ML estimates for possibly hypothetical materials (not first-principles results).

Formula & Space group & Case & Functional & Remark & VBM depth below vacuum [eV] \\
\hline
O3 Sc1 Ti1 & #62 & (121) surface plane, from the bulk band edges & ML-HSE06 & - & 4.4 \\
Sr1 Te1 & #225 & (210) surface plane, from the bulk band edges & ML-r2SCAN+rVV10 & - & 4.7 \\
C6H12PbMnO12 & #15 & (10-1) surface plane, from the bulk band edges & ML-r2SCAN+U+rVV10 & - & 5.5 \\
B2 Ho1 O6 Sc1 & #148 & (10-17) surface plane, from the bulk band edges & ML-r2SCAN & 4f levels left out & 7.3 \\
N8 O6 P6 Pb3 & #147 & (0001) surface plane, from the bulk band edges & ML-r2SCAN & - & 5.0 \\
KSb2(PO4)(TeO4)2 & P-1 & (010) surface, from the bulk band edges & ML-HSE06 & - & 7.4 \\
Ba3 Nb2 O9 Ra1 & #215 & (100) surface plane, from the bulk band edges & ML-HSE06 & - & 5.0 \\
Fe2 O6 Sr3 & #139 & (110) surface plane, from the bulk band edges & ML-HSE06 & - & 5.3 \\
Hg1 P1 Sb1 Sr2 & #36 & (010) surface plane, from the bulk band edges & ML-HSE06 & - & 3.0 \\
Au2In2TeSe3 & C2 & (110) surface, from the bulk band edges & ML-r2SCAN+rVV10 & - & 5.6 \\
Ba1 Ge1 Se1 & #29 & (010) surface plane, from the bulk band edges & ML-HSE06 & - & 3.7 \\
Ni1 O2 Sr1 & #166 & (11-20) surface plane, from the bulk band edges & ML-r2SCAN+U & - & 3.6 \\
Ag1 Al4 Ga1 S8 & #216 & (100) surface plane, from the bulk band edges & ML-r2SCAN & - & 5.9 \\
H8 K2 N4 Ni1 & #2 & (001) surface plane, from the bulk band edges & ML-HSE06 & - & 4.0 \\
In1 Ni1 Pa1 S3 & #63 & (100) surface plane, from the bulk band edges & ML-r2SCAN & - & 4.6 \\
Y4As2S3 & I41/a & (101) surface, from the bulk band edges & ML-HSE06 & - & 4.7 \\
B1 Co2 F2 O3 Tl1 & #155 & (01-12) surface plane, from the bulk band edges & ML-HSE06 & - & 6.0 \\
ZrCr2O8 & C2/m & (001) surface, from the bulk band edges & ML-r2SCAN+rVV10 & - & 8.9 \\
Al1 As2 Ba1 Li1 & #12 & (010) surface plane, from the bulk band edges & ML-HSE06 & - & 3.8 \\
Pr12Y2Se9N3Cl15 & P63mc & (10-10) surface, from the bulk band edges & ML-r2SCAN & 4f levels left out & 5.8 \\
Ba5 O2 P2 & #69 & (010) surface plane, from the bulk band edges & ML-r2SCAN+rVV10 & - & 2.6 \\
Bi2S3 & P21/c & (10-1) surface, from the bulk band edges & ML-HSE06 & - & 5.8 \\
Au5 Bi4 K9 S13 & #150 & (10-10) surface plane, from the bulk band edges & ML-HSE06 & - & 4.7 \\
Co2 Hg1 O4 & #141 & (101) surface plane, from the bulk band edges & ML-HSE06 & - & 6.2 \\
Sr4ZrN4 & P-1 & (133) surface, from the bulk band edges & ML-HSE06 & - & 2.4 \\
O5 Sr2 U1 & #15 & (100) surface plane, from the bulk band edges & ML-r2SCAN & - & 4.3 \\
Ni1 O6 Pb2 W1 & #87 & (001) surface plane, from the bulk band edges & ML-HSE06 & - & 5.7 \\
Mg1 O3 Si1 & #14 & (110) surface plane, from the bulk band edges & ML-HSE06 & - & 8.8 \\
Mn1 P4 & #15 & (110) surface plane, from the bulk band edges & ML-r2SCAN & - & 5.1 \\
F2 Zn1 & #60 & (210) surface plane, from the bulk band edges & ML-r2SCAN & - & 8.8 \\
Ca2 Se4 Ti1 & #227 & (111) surface plane, from the bulk band edges & ML-r2SCAN & - & 4.6 \\
Fe2 I1 N5 & #14 & (001) surface plane, from the bulk band edges & ML-r2SCAN+U & - & 5.7 \\